Surrogate-model predictions

Q: What does ML-r2SCAN+rVV10 give for P-3m1 TiSe2(0001) on Immm Rb2PtS2(011) (remark: this method failed a lab check: work of separation)?
A: The work per unit area to separate the interface into two free surfaces is 0.5 J m-2.

Q: What does ML-r2SCAN+rVV10 give for a Th(110) [Fm-3m]/PtCoO<sub>2</sub>(01-12) [R-3m] junction?
A: The work per unit area to separate the interface into two free surfaces is 3.3 J m-2.

Task: estimate the ML-r2SCAN+rVV10 result for a Ni<sub>2</sub>In<sub>3</sub>(0001) [P-3m1]/YSi<sub>2</sub>(10-11) [P6/mmm] junction.
Answer: work per unit area to separate the interface into two free surfaces 1.7 J m-2

Q: What does ML-r2SCAN+rVV10 give for a TiAl<sub>3</sub>(101) [I4/mmm]/ZnF<sub>2</sub>(100) [P4<sub>2</sub>/mnm] junction (remark: this method failed a lab check: work of separation)?
A: The work per unit area to separate the interface into two free surfaces is 2.2 J m-2.

Task: estimate the ML-r2SCAN+rVV10 result for a MoGe<sub>2</sub>(101) [Pnma]/Li<sub>3</sub>Sb(100) [Fm-3m] junction (remark: this method failed a lab check: work of separation).
Answer: work per unit area to separate the interface into two free surfaces 1.6 J m-2

Task: estimate the ML-r2SCAN+rVV10 result for a ZrTe(11-20) [P-6m2]/SnTe(100) [Fm-3m] junction (remark: this method failed a lab check: work of separation).
Answer: work per unit area to separate the interface into two free surfaces 1.2 J m-2

Q: What does ML-r2SCAN+rVV10 give for a PtSi(011) [Pnma]/TaVO<sub>5</sub>(100) [Pnma] junction (remark: this method failed a lab check: work of separation)?
A: The work per unit area to separate the interface into two free surfaces is 1.1 J m-2.

Q: What does ML-r2SCAN+rVV10 give for a HfRu(110) [Pm-3m]/Cu<sub>2</sub>CdSnTe<sub>4</sub>(001) [I-42m] junction (remark: this method failed a lab check: work of separation)?
A: The work per unit area to separate the interface into two free surfaces is 2.1 J m-2.